Within ML-DFT (LDA), Ge1 Ir4 Ta3 in P2/m, no. 10 is found to have a formation energy of -0.52 eV/atom. Rh(001) on Sr-terminated SrHfO3(010) was studied in ML-r²SCAN+rVV10 with HSE06 band edges, where its electron barrier equals 2.66 eV.